Estimates for ideal, clean interfaces

ML-estimated r2SCAN+rVV10 predicts that cubic FeRh(110) on top of L12 VIr3(110) has a separation work of 5.06 J/m2. ML-estimated r2SCAN+rVV10 gives fcc Ni(110) on top of wurtz-stannite Cu2HgSiSe4(110) (remark: this method failed a lab check: work of separation) a separation work of 2.02 J/m2. ML-estimated r2SCAN+rVV10 gives P6/mmm MgB2(10-11) on P63/mmc Li3As(10-10) (remark: this method failed a lab check: work of separation) a separation work of 1.15 J/m2. ML-estimated r2SCAN+rVV10 predicts that fcc Th(100) on top of fcc Ac(100) has a separation work of 1.63 J/m2. ML-estimated r2SCAN+rVV10 predicts that Ag(111) deposited on ZnTiO3(10−14) (ilmenite type) (remark: this method failed a lab check: a work of adhesion's change between two substrates) has an ideal work of separation (W_sep) of 0.79 J/m2. ML-estimated r2SCAN+rVV10 gives P63/m Nb3S4(10-10) on Pm-3m SrTiO3(110) (remark: this method failed a lab check: work of separation) a separation work of 1.41 J/m2. ML-estimated r2SCAN+rVV10 predicts that cubic BaSnO3(110) on top of cubic RbGeI3(110) has a separation work of 0.42 J/m2. ML-estimated r2SCAN+rVV10 predicts that CuAu(101) on PdSi(011) (MnP structure) (remark: this method has passed no lab check, and failed one on pairs that react) has an ideal work of separation (W_sep) of 2.42 J/m2. ML-estimated r2SCAN+rVV10 gives MAX-phase Zr2InN(0001) on top of cubic Xe(111) (remark: this method failed a lab check: work of separation) a separation work of 0.25 J/m2. ML-estimated r2SCAN+rVV10 predicts that orthorhombic Ni3B(010) on top of β-Mo2N(100) has a separation work of 4.11 J/m2. ML-estimated r2SCAN+rVV10 gives orthorhombic ZnSiN2(010) on top of orthorhombic AlGaN2(100) [wurtzite (11-20)] a separation work of 4.78 J/m2. ML-estimated r2SCAN+rVV10 gives anti-ThCr2Si2-type Gd2BiO2(001) on top of orthorhombic PtGe(001) a separation work of 2.53 J/m2.